Estimates, from a fitted model

Columns: ML-estimated direct bandgap [eV]; ML-estimated electronic permittivity; ML-estimated melting point T_m [K]; ML-estimated modulus of compression [gigapascals]
VPSe<sub>5</sub> = 1.18, 7.9, 780, 18.9
SiWO<sub>4</sub> = 1.78, 4.5, 1700, 170
ordered In<sub>0.5</sub>Ga<sub>0.5</sub>Cl<sub>3</sub> = 5.31, 2.9, 480, 11.1
Li2AgSbBr6 = 2.86, 4.4, 580, 19.8
V<sub>0.1</sub>P<sub>0.9</sub>O<sub>1.02</sub> = 2.63, 3.4, 890, 27.8
Hf<sub>5</sub>K<sub>12</sub>Te<sub>2</sub>Se<sub>14</sub> = 2.10, 4.7, 1200, 21.6
BaInCuSe3 = 1.97, 6.6, 1200, 41.8
OsMoS<sub>4</sub> = 1.21, 12, 1400, 57
LaFe<sub>3.96</sub>Ru<sub>0.04</sub>P<sub>12</sub> = 0.43, 21, 1600, 152
RuSi<sub>3</sub>As<sub>3</sub> = 1.47, 16, 1400, 106
Mn<sub>9</sub>Tb<sub>2</sub>SrTe<sub>3</sub>O<sub>22</sub> = 2.83, 4.0, 1700, 145
Sc<sub>4</sub>GeO<sub>8</sub> = 6.01, 3.9, 2200, 182
Bi<sub>2</sub>Rb<sub>3</sub>Cl<sub>9</sub> = 3.76, 3.4, 850, 15.3
TiS<sub>2.93</sub>O<sub>0.07</sub> = 1.30, 10, 1300, 49.0
Ba5OSe4 = 3.04, 4.7, 1900, 42.9
SrTmAgSe3 = 2.44, 6.5, 1500, 52
Sr0.5Ti0.99Mn0.01Pb0.5O3 = 3.51, 5.9, 1700, 125
Cs2AgBiBr3.43I2.57 = 2.31, 5.1, 820, 21.3
Sr3Hf6Ge2O19 = 6.00, 3.8, 2200, 167
La4Nd11S22 = 1.98, 6.9, 1900, 76
Ge0.2Sn0.8S = 1.37, 12, 950, 34.8
Zn<sub>0.8</sub>Sn<sub>1.2</sub>N<sub>2</sub> = 1.69, 6.7, 1500, 134
FeH<sub>6</sub>C<sub>2</sub>SeCl<sub>3</sub> = 3.19, 3.1, 410, 11.5
Fe<sub>5</sub>La<sub>3</sub>O<sub>12</sub> = 2.42, 4.9, 1800, 140